# Learned estimates of DFT results for known or invented materials (not calculations)

With ML-r2SCAN+rVV10 with HSE06 band edges, we obtain for CuZn (110) on Ti-terminated orthorhombic perovskite-structured CaTiO₃ (010) an n-type Schottky barrier of 0.42 eV. With ML-r2SCAN+rVV10 with HSE06 band edges, we obtain for Al (100)/monolayer MoSSe (S side down) (remark: this method failed a lab check) an n-type Schottky barrier of 0.39 eV. With ML-r2SCAN+rVV10, we obtain for a neutral copper vacancy in Cu₂TeS (space group P3m1) (Cu-rich) a ΔEf of 0.67 eV. With ML-r2SCAN, we obtain for YScH4ClF (space group P1) a r2SCAN high-frequency relative permittivity of 5.27. Calculations on a hydrogen interstitial defect in CdZn₂BeTe₄ (cadmium zinc beryllium telluride) (space group I4̄) with an ML model of the study of a defect (r2SCAN+rVV10, against HSE06's band edges) (remark: further charges may be stable) yield an E_form (mid-gap Fermi level, growth conditions favoring the defect) of 1.81 eV. Calculations on the (001) surface of P4O6S4 (space group I-4c2) with ML-r2SCAN+rVV10 yield a surface energy per unit area of 0.10 J/m². With ML-r2SCAN+rVV10, we obtain for the (103) face of In₄GaAs₅ (indium gallium arsenide) (space group Imm2) (from the bulk band edges) a valence band maximum below the vacuum level of 4.99 eV. Calculations on Au (001) on rock salt-structured NaF (001) with ML-r2SCAN+rVV10 (remark: this method failed a lab check) yield an interfacial cleavage energy of 0.41 J/m².